Values estimated by a neural network:

According to ML-r²SCAN, MgMo₃Te₄ (magnesium molybdenum telluride) (P-1, triclinic) (at 300 K) has a lattice heat conductivity of 1.65 W/(m K).
At the ML-r2SCAN+rVV10 level, KRb₃Zn₂Cl₈ (potassium rubidium zinc chloride) (P-1, triclinic) (at 300 K) shows a lattice heat conductivity of 0.44 W/(m K).
According to ML-r2SCAN+rVV10, CrY₅Si₂Te₁₁S (P-1, triclinic) (at 300 K) has a lattice heat conductivity of 0.99 W/(m K).
According to ML-r2SCAN+U, Tb₂BaPdO₆ (terbium barium palladium oxide) (P2₁/c, monoclinic) (at 300 K) has a lattice heat conductivity of 2.59 W/(m K).
At the ML-r2SCAN+rVV10 level, CaGaAlS₄ (calcium gallium aluminum sulfide) (P4/nbm, tetragonal) (at 300 K) shows a lattice heat conductivity of 3.45 W/(m K).
According to ML-r²SCAN, WCa₂O₃F₄ (Cc, monoclinic) (at 300 K) has a lattice heat conductivity of 1.73 W/(m K).
At the ML-r2SCAN+U level, ErGe₂O₅ (Pbam, orthorhombic) (at 300 K) shows a lattice heat conductivity of 6.4 W/(m K).
At the ML-r2SCAN+U level, RaCaFe4O7 (Cc) (at 300 K) shows a lattice heat conductivity of 1.31 W/(m K).
At the ML-r2SCAN+U level, CoVWO₆ (cobalt vanadium tungsten oxide) (P4₂nm, tetragonal) (at 300 K) shows a lattice heat conductivity of 5.3 W/(m K).
According to ML-r²SCAN, Ba₂BiRuO₆ (barium bismuth ruthenium oxide) (P2₁/c, monoclinic) (at 300 K) has a lattice heat conductivity of 1.15 W/(m K).
At the ML-r2SCAN+rVV10 level, ZnBa₂SbAs (P2₁/m, monoclinic) (at 300 K) shows a lattice heat conductivity of 1.44 W/(m K).
At the ML-r²SCAN level, Sc₂Mo₃O₁₂ (scandium(III) molybdate) (C2/c, monoclinic) (at 300 K) shows a lattice heat conductivity of 1.63 W/(m K).